Surrogate-model predictions

{"formula": "Fm-3m Rh2P(111) on P-6m2 ZrTe(11-20)", "xc": "ML-predicted r²SCAN+rVV10", "work of separation [J/m²]": 2.28}
{"formula": "ScF₃(110) (Pm3̄m) covered by CuAlS₂(101) (I4̄2d)", "xc": "ML-predicted r²SCAN+rVV10", "work of separation [J/m²]": 1.14}
{"formula": "Pmmn CuTe(001) on Pbam Ru5Si3(010)", "xc": "ML-predicted r²SCAN+rVV10", "work of separation [J/m²]": 1.42}
{"formula": "Ni(100) (Fm3̄m) covered by TiGe₂(001) (Fddd)", "xc": "ML-predicted r²SCAN+rVV10", "work of separation [J/m²]": 4.39}
{"formula": "TiAl(101)/N-terminated Ta₂N(0001) interface", "xc": "ML-predicted r²SCAN+rVV10", "remark": "this method has passed no lab check, and failed one on pairs that react", "work of separation [J/m²]": 3.73}
{"formula": "SrO₂(001) (I4/mmm) covered by BaS(100) (Fm3̄m)", "xc": "ML-predicted r²SCAN+rVV10", "work of separation [J/m²]": 0.52}
{"formula": "PtCoO₂(112̄0) (R3̄m) covered by RhTe(101̄0) (P6₃/mmc)", "xc": "ML-predicted r²SCAN+rVV10", "work of separation [J/m²]": 1.19}
{"formula": "NbIr₃(111) (Pm3̄m) covered by YGe₃(010) (Cmcm)", "xc": "ML-predicted r²SCAN+rVV10", "work of separation [J/m²]": 3.99}
{"formula": "AgI(100) (F4̄3m) covered by Bi₂MgO₆(110) (P4₂/mnm)", "xc": "ML-predicted r²SCAN+rVV10", "work of separation [J/m²]": 0.68}
{"formula": "P63/mmc InSe(0001) on P63/m LaBr3(10-10)", "xc": "ML-predicted r²SCAN+rVV10", "work of separation [J/m²]": 0.16}
{"formula": "MgBr₂(0001) (P3̄m1) covered by La₃TaO₇(110) (Cmcm)", "xc": "ML-predicted r²SCAN+rVV10", "work of separation [J/m²]": 0.29}
{"formula": "Pb(001)/rutile-structured SiO₂(100) interface", "xc": "ML-predicted r²SCAN+rVV10", "remark": "this method failed a lab check: a work of adhesion's change between two substrates", "work of separation [J/m²]": 0.35}
{"formula": "I4/mmm Bi2O2Te(101) on R-3m CdCl2(0001)", "xc": "ML-predicted r²SCAN+rVV10", "work of separation [J/m²]": 0.28}
{"formula": "BeTe(110) (F4̄3m) covered by Ca₃WO₆(010) (P2₁/c)", "xc": "ML-predicted r²SCAN+rVV10", "work of separation [J/m²]": 1.64}
{"formula": "HfPdSn(110) (F4̄3m) covered by ZrMo₂(110) (Fd3̄m)", "xc": "ML-predicted r²SCAN+rVV10", "remark": "this method failed a lab check: work of separation", "work of separation [J/m²]": 3.69}
{"formula": "Cu₃VSe₄(110) (P4̄3m) covered by LaNbO₄(010) (C2/c)", "xc": "ML-predicted r²SCAN+rVV10", "work of separation [J/m²]": 0.66}
{"formula": "Pb(111)/rock salt-structured TaN(001) interface", "xc": "ML-predicted r²SCAN+rVV10", "remark": "this method has passed no lab check, and failed one on pairs that react", "work of separation [J/m²]": 1.17}
{"formula": "Ni(111)/LaB₆(111) interface", "xc": "ML-predicted r²SCAN+rVV10", "remark": "this method has passed no lab check, and failed one on pairs that react", "work of separation [J/m²]": 2.87}
{"formula": "Ti₅Si₃(101̄0) (P6₃/mcm) covered by Sr₃SnO(110) (Pm3̄m)", "xc": "ML-predicted r²SCAN+rVV10", "work of separation [J/m²]": 1.53}
{"formula": "SrAgP(0001) (P6₃/mmc) covered by Sc₂C(0001) (P3̄m1)", "xc": "ML-predicted r²SCAN+rVV10", "remark": "this method failed a lab check: work of separation", "work of separation [J/m²]": 2.21}
{"formula": "Nb₃B₄(001) (Immm) covered by Nb₅Se₄(100) (I4/m)", "xc": "ML-predicted r²SCAN+rVV10", "work of separation [J/m²]": 1.82}
{"formula": "Li₂Te(111) (Fm3̄m) covered by Nb₅Se₄(100) (I4/m)", "xc": "ML-predicted r²SCAN+rVV10", "remark": "this method failed a lab check: work of separation", "work of separation [J/m²]": 0.18}
{"formula": "TiGe₂(010) (Fddd) covered by RuAl(111) (Pm3̄m)", "xc": "ML-predicted r²SCAN+rVV10", "work of separation [J/m²]": 4.16}
{"formula": "CdCl₂(0001) (R3̄m) covered by ZrTe₅(010) (Cmcm)", "xc": "ML-predicted r²SCAN+rVV10", "remark": "this method failed a lab check: work of separation", "work of separation [J/m²]": 0.18}
{"formula": "AgIn₅Se₈(001) (P4̄2m) covered by SrMoO₄(001) (I4₁/a)", "xc": "ML-predicted r²SCAN+rVV10", "work of separation [J/m²]": 0.26}
{"formula": "Pm-3m CoAl(111) on P63mc CdS(0001)A", "xc": "ML-predicted r²SCAN+rVV10", "remark": "this method failed a lab check: work of separation", "work of separation [J/m²]": 2.11}
{"formula": "P63/mmc Tc(0001) on Fm-3m Li2Se(111)", "xc": "ML-predicted r²SCAN+rVV10", "remark": "this method failed a lab check: work of separation", "work of separation [J/m²]": 0.95}
{"formula": "SrCaSi(100) (Pnma) covered by Si(111) (Fd3̄m)", "xc": "ML-predicted r²SCAN+rVV10", "work of separation [J/m²]": 1.75}
{"formula": "WC(112̄0) (P6̄m2) covered by Sn(101) (I4₁/amd)", "xc": "ML-predicted r²SCAN+rVV10", "work of separation [J/m²]": 2.59}
{"formula": "CaZn₂As₂(0001) (P3̄m1) covered by PtSn₂(111) (Fm3̄m)", "xc": "ML-predicted r²SCAN+rVV10", "remark": "this method failed a lab check: work of separation", "work of separation [J/m²]": 0.88}
{"formula": "Ce(001)/Li-terminated LiAlO₂(101) interface", "xc": "ML-predicted r²SCAN+rVV10", "remark": "this method failed a lab check: a work of adhesion's change between two substrates", "work of separation [J/m²]": 1.05}
{"formula": "Si(111) (Fd3̄m) covered by HfSe₂(0001) (P3̄m1)", "xc": "ML-predicted r²SCAN+rVV10", "work of separation [J/m²]": 1.02}